Surrogate-model predictions

ML-predicted hybrid DFT (HSE06) predicts that the sodium-hydrogen pair (Na(i)–H(i)) in diamond cubic silicon (remark: shallow levels aren't counted) has a transition level below conduction band (+2/0) of 1 eV.

estimated hybrid DFT (HSE06) gives Mn on W's site next to Ti on W's site in 2H-WSe2 [P63/mmc] (remark: shallow levels aren't counted) a transition level below conduction band (-1/-2) of 0.08 eV.

surrogate hybrid DFT (HSE06) predicts that Ga on Si's site next to O on Si's site in zinc-blende SiGe [F-43m] (an ordered alloy) (remark: shallow levels aren't counted) has a transition level below conduction band (+1/0) of 0.64 eV.

surrogate hybrid DFT (HSE06) gives Be on La's site next to interstitial O in hexagonal La2O3 [P-3m1] (remark: shallow levels aren't counted) a transition level below conduction band (+2/+1) of 4.62 eV.

ML-hybrid DFT (HSE06) predicts that the phosphorus-carbon pair (PN–CSi) in β-silicon nitride (remark: shallow levels aren't counted) has a transition level below conduction band (-2/-4) of 0.3 eV.

estimated hybrid DFT (HSE06) predicts that the nitrogen-manganese pair (NO–MnZr) in monoclinic zirconia (remark: shallow levels aren't counted) has a transition level below conduction band (-2/-3) of 1.86 eV.

surrogate hybrid DFT (HSE06) gives the sodium-manganese pair (Na(i)–Mn(i)) in cubic yttrium oxide [Ia-3] (remark: shallow levels aren't counted) a transition level below conduction band (+5/+4) of 5.12 eV.

estimated hybrid DFT (HSE06) gives the tantalum-boron pair (TaHf–BHf) in hafnium oxide [Pca2_1] (remark: shallow levels aren't counted) a transition level below conduction band (+1/0) of 5.08 eV.

ML-predicted hybrid DFT (HSE06) gives the sodium-cadmium pair (NaGa–CdGa) in β-gallium oxide (remark: shallow levels aren't counted) a transition level below conduction band (-2/-3) of 2.11 eV.

ML-estimated hybrid DFT (HSE06) gives Be on Si's site next to Sc on Si's site in Si2N2O [Cmc21] (remark: shallow levels aren't counted) a transition level below conduction band (-2/-3) of 3.45 eV.

ML-estimated hybrid DFT (HSE06) gives interstitial vanadium adjacent to interstitial hydrogen in alpha-quartz silica (remark: shallow levels aren't counted) a transition level below conduction band (0/-1) of 0.53 eV.

estimated hybrid DFT (HSE06) predicts that the nitrogen-hafnium pair (NB–HfB) in h-boron nitride [P6_3/mmc] (remark: shallow levels aren't counted) has a transition level below conduction band (0/-1) of 1.45 eV.

ML-predicted hybrid DFT (HSE06) gives the sodium-arsenic pair (NaMg–AsMg) in magnesium oxide [Fm-3m] (remark: shallow levels aren't counted) a transition level below conduction band (0/-2) of 1.26 eV.

estimated hybrid DFT (HSE06) gives the oxygen-barium pair (OC–BaSi) in 4H-silicon carbide (remark: shallow levels aren't counted) a transition level below conduction band (+1/0) of 2.29 eV.

surrogate hybrid DFT (HSE06) predicts that the hydrogen-iron pair (H(i)–Fe(Si)) in hafnium silicate [I4_1/amd] (remark: shallow levels aren't counted) has a transition level below conduction band (0/-1) of 3.52 eV.

ML-hybrid DFT (HSE06) gives the tungsten-tin pair (WAl–SnAl) in wurtzite aluminum nitride (remark: shallow levels aren't counted) a transition level below conduction band (+1/0) of 1.7 eV.